ML estimates for known or invented materials (not calculations).

ML-r²SCAN+rVV10 with HSE06 band edges run on tetragonal BaTiO₃(100)/orthorhombic InGaN₂(010) [wurtzite (10-10)] junction finished: conduction band offset (BaTiO₃ relative to InGaN₂) = 0.54 eV
ML-r²SCAN+rVV10 with HSE06 band edges run on R-3c GaF3(01-12) on Fm-3m HfO2(110) finished: conduction band offset (GaF₃ relative to HfO₂) = -1.67 eV
ML-r²SCAN+rVV10 with HSE06 band edges run on antifluorite K₂Te(111)/orthorhombic CaZrO₃(001) junction finished: conduction band offset (K₂Te relative to CaZrO₃) = -0.94 eV
ML-r²SCAN+rVV10 with HSE06 band edges run on cubic MgAl₂O₄(110)/trigonal SiO₂(011̄1) junction, coincidence cell 2 finished: conduction band offset (MgAl₂O₄ relative to SiO₂) = 0.29 eV
ML-r²SCAN+rVV10 with HSE06 band edges run on P3121 BeF2(10-11) on R-3c AlF3(10-14) finished: conduction band offset (BeF₂ relative to AlF₃) = 0.33 eV
ML-r²SCAN+rVV10 with HSE06 band edges run on hexagonal CaTa₄O₁₁(101̄2)/rhombohedral Ba₂NF(0001) junction finished: conduction band offset (CaTa₄O₁₁ relative to Ba₂NF) = -0.38 eV
ML-r²SCAN+rVV10 with HSE06 band edges run on P-3m1 Ge2Sb2Te5(0001) on Cmcm SnTe(010) finished: conduction band offset (Ge₂Sb₂Te₅ relative to SnTe) = -0.27 eV
ML-r²SCAN+rVV10 with HSE06 band edges run on orthorhombic CaCl₂(010)/cubic GaAs(110) junction finished: conduction band offset (CaCl₂ relative to GaAs) = 2.29 eV
ML-r²SCAN+rVV10 with HSE06 band edges run on kesterite Cu₂ZnGeTe₄(001)/cubic CaO(100) junction finished: conduction band offset (Cu₂ZnGeTe₄ relative to CaO) = -2.66 eV
ML-r²SCAN+rVV10 with HSE06 band edges run on hexagonal InN(101̄0)/α-Mg₃Sb₂(011̄1) junction, coincidence cell 2 finished: conduction band offset (InN relative to Mg₃Sb₂) = -1.23 eV
ML-r²SCAN+rVV10 with HSE06 band edges run on monoclinic LaNbO₄(010)/tetragonal MgSiAs₂(001) junction finished: conduction band offset (LaNbO₄ relative to MgSiAs₂) = -0.04 eV
ML-r²SCAN+rVV10 with HSE06 band edges run on F-43m BP(111)B on Pbca HfO2(011) finished: conduction band offset (BP relative to HfO₂) = -0.20 eV
ML-r²SCAN+rVV10 with HSE06 band edges run on Fm-3m ThO2(110) on F-43m LiAlSi(110) finished: conduction band offset (ThO₂ relative to LiAlSi) = 1.21 eV
ML-r²SCAN+rVV10 with HSE06 band edges run on cubic PbSe(111)/orthorhombic Te₂SO₇(010) junction finished: conduction band offset (PbSe relative to Te₂SO₇) = -0.04 eV
ML-r²SCAN+rVV10 with HSE06 band edges run on orthorhombic Ca₃VN₃(001)/tetragonal ZnGeAs₂(110) junction finished: conduction band offset (Ca₃VN₃ relative to ZnGeAs₂) = 0.26 eV
ML-r²SCAN+rVV10 with HSE06 band edges run on P4/nmm BiOCl(001) on F-43m ScAuSn(110) finished: conduction band offset (BiOCl relative to ScAuSn) = -0.60 eV
ML-r²SCAN+rVV10 with HSE06 band edges run on matlockite-type PbBrF(001)/tetragonal AgAlS₂(101) junction finished: conduction band offset (PbBrF relative to AgAlS₂) = -1.25 eV
ML-r²SCAN+rVV10 with HSE06 band edges run on C2/c SrSiO3(10-1) on Pmc21 AlGaN2(100) [wurtzite (11-20)] finished: conduction band offset (SrSiO₃ relative to AlGaN₂) = 0.22 eV
ML-r²SCAN+rVV10 with HSE06 band edges run on R-3 BaSnF6(01-12) on R-3m Bi2Te2Se(0001) finished: conduction band offset (BaSnF₆ relative to Bi₂Te₂Se) = 1.89 eV
ML-r²SCAN+rVV10 with HSE06 band edges run on TiO₂(110) [P4₂/mnm]/rhombohedral GeSb₂Te₄(0001) junction finished: conduction band offset (TiO₂ relative to GeSb₂Te₄) = 0.07 eV
ML-r²SCAN+rVV10 with HSE06 band edges run on orthorhombic Sr₃As₄(010)/cubic RuSi(100) junction finished: conduction band offset (Sr₃As₄ relative to RuSi) = 0.08 eV
ML-r²SCAN+rVV10 with HSE06 band edges run on orthorhombic Si₂N₂O(100)/rhombohedral GeTe(112̄0) junction finished: conduction band offset (Si₂N₂O relative to GeTe) = 2.80 eV
ML-r²SCAN+rVV10 with HSE06 band edges run on TiO₂(101) [I4₁/amd]/rhombohedral TlSbTe₂(101̄4) junction finished: conduction band offset (TiO₂ relative to TlSbTe₂) = -0.02 eV
ML-r²SCAN+rVV10 with HSE06 band edges run on Imma SiB3(010) on Fd-3m Si(100) finished: conduction band offset (SiB₃ relative to Si) = 0.22 eV
ML-r²SCAN+rVV10 with HSE06 band edges run on R-3m LaCuO2(01-12) on Pnma YScO3(001) finished: conduction band offset (LaCuO₂ relative to YScO₃) = -1.80 eV
ML-r²SCAN+rVV10 with HSE06 band edges run on P63/mmc MoS2(0001) on R-3m LiRhO2(0001) finished: conduction band offset (MoS₂ relative to LiRhO₂) = -1.92 eV
ML-r²SCAN+rVV10 with HSE06 band edges run on monoclinic As₂Se₃(010)/rhombohedral GeTe(112̄0) junction finished: conduction band offset (As₂Se₃ relative to GeTe) = 0.23 eV
ML-r²SCAN+rVV10 with HSE06 band edges run on F-43m ScNiSb(110) on Fm-3m BaSe(100) finished: conduction band offset (ScNiSb relative to BaSe) = -0.02 eV
ML-r²SCAN+rVV10 with HSE06 band edges run on Pnma SrSnO3(001) on R-3m SnSb2Te4(0001) finished: conduction band offset (SrSnO₃ relative to SnSb₂Te₄) = 0.69 eV
ML-r²SCAN+rVV10 with HSE06 band edges run on cubic KTaO₃(110)/monoclinic BiSe₂(100) junction finished: conduction band offset (KTaO₃ relative to BiSe₂) = -0.17 eV
ML-r²SCAN+rVV10 with HSE06 band edges run on rocksaline MgMoN₂(101̄2)/β-In₂S₃(001) junction finished: conduction band offset (MgMoN₂ relative to In₂S₃) = 1.09 eV
ML-r²SCAN+rVV10 with HSE06 band edges run on orthorhombic MoO₃(100)/hexagonal AlN(101̄0) junction finished: conduction band offset (MoO₃ relative to AlN) = -4.00 eV